ML estimates for possibly hypothetical materials

Within ML-HSE06 with spin–orbit coupling, Ge/Si0.71875Ge0.28125 on GaAs(001) (remark: this method failed a lab check) is found to have a hole barrier from the first layer into the second of 0.46 eV.

Mg3Ge2S8 (space group P-3m1) (at 300 K) was studied in ML-r2SCAN+rVV10, where its isotopically pure lattice thermal conductivity equals 4.8 W/(m K).

C6H10O5 (space group C2) was studied in ML-r2SCAN+rVV10, where its mean electron effective mass equals 5.8 electron masses.

Within ML-DFT-r2SCAN, RuTi17N18 (space group P4/mmm) is found to have a shear modulus of 191 GPa.

the GaAs0.1875Sb0.8125/In0.5625Ga0.4375P0.375Sb0.625 interface, (001) orientation, at the in-plane lattice constant of Zn0.625Cd0.375Se was studied in ML-HSE06 with spin–orbit coupling (remark: this method failed a lab check), where its electron barrier from the first layer into the second equals -0.23 eV.

Within ML-HSE06 with spin–orbit coupling, the CdS0.25Se0.4375Te0.3125/In0.625Al0.0625Ga0.3125As interface, (001) orientation, at the in-plane lattice constant of InP (remark: this method failed a lab check) is found to have an electron barrier from the first layer into the second of -0.11 eV.

Within ML-r2SCAN, quasi-harmonic to first order, CuInSnSe4 (space group I-4) is found to have a mean linear thermal expansion at 300 K by r2SCAN of 10.4 10⁻⁶/K.

As-Se-Te-Sb glass (25 at.% Se, 21 at.% Te and 8 at.% Sb, balance As) was studied in ML-r2SCAN+rVV10 (remark: a learned potential made the glass), where its formation energy equals 0.04 eV/atom.

Ta4N5 (space group I4/m) was studied in ML-DFT-PBEsol, where its resistivity at 300 K equals 43.3 μΩ cm.

Within ML-DFT-HSE06, a zinc antisite on the tellurium site in Mg3ZnTe4 (space group P-43m) (remark: further charges may be stable) is found to have a transition level above valence band (+1/0) of 1.54 eV.

Within ML-DFT-r2SCAN, Ca3YAs3 (space group P213) (temperature: 300) is found to have a mean lattice thermal conductivity with one isotope of each element at 300 K by the Boltzmann equation in r2SCAN of 1.77 W/(m K).

Within ML-r2SCAN+rVV10 with HSE06 band edges, BiGaO3(001) [Pcca] on BaSnO3(100) [Pm-3m] is found to have a valence offset (film less substrate) of 0.87 eV.

Within ML-DFT-r2SCAN, the (101) facet of LiBrGe2Cl6 (space group F222) is found to have a surface energy of 0.04 J/m².

Within ML-DFT-r2SCAN, MgWO4 (space group I41/amd) is found to have a mean linear thermal expansion at 300 K of 9.9 ppm/K.

Within ML-DFT-r2SCAN, ZrAl3N3 (space group P63/mmc) is found to have a shear modulus of 138 GPa.

Within ML-r2SCAN+rVV10, a film of In(101) on VN(110) (rock salt type) (remark: this method failed a lab check) is found to have a work of separation of 1.87 J/m².